crystal, space group, case, method, surface energy γ [J m-2]
Sr3AgPd, P21/m, (10-1) surface, ML-GGA-PBEsol, 0.47
RbLa4KSb2Te2, R-3m, (0001) surface plane, ML-r2SCAN+rVV10, 0.30
PaPt2Ir, P63/mmc, (0001) surface, ML-r2SCAN meta-GGA, 1.80
Pd5Te7, C2/m, (001) surface, ML-r2SCAN meta-GGA, 0.23